Properties predicted by machine learning for possibly hypothetical materials (not simulated directly):

When amorphous Si84Ta16 oxynitride with 15% N is calculated with ML-r2SCAN+rVV10 (remark: a learned potential made the glass), the density (d) is 3.4 g cm⁻³.
When amorphous Mg54Si46 oxide is calculated with ML-r2SCAN+rVV10 (remark: a learned potential made the glass), the density (d) is 2.8 g cm⁻³.
We ran ML-r2SCAN+rVV10 on non-crystalline Sn0.61Te0.15Ca0.12Ga0.12O1.82 (remark: a learned potential made the glass) and found that its density (d) is 5.9 g cm⁻³.
We ran ML-r2SCAN+rVV10 on non-crystalline Ta0.52P0.48O2.5 (remark: a learned potential made the glass) and found that its density (d) is 5.1 g cm⁻³.
When amorphous Bi70Fe26Si4 oxide is calculated with ML-r2SCAN+rVV10 (remark: a learned potential made the glass), the density (d) is 7.8 g cm⁻³.
When amorphous Te60La40 oxide is calculated with ML-r2SCAN+rVV10 (remark: a learned potential made the glass), the density (d) is 5.6 g cm⁻³.
We ran ML-r2SCAN+rVV10 on non-crystalline hafnium silicon strontium oxynitride (Si/(Hf+Si+Sr) = 0.4, Sr/(Hf+Si+Sr) = 0.04, N/(N+O) = 0.43) (remark: a learned potential made the glass) and found that its density (d) is 7.0 g cm⁻³.
When non-crystalline Hf0.57Lu0.43O1.78 is calculated with ML-r2SCAN+rVV10 (remark: a learned potential made the glass), the density (d) is 9.4 g cm⁻³.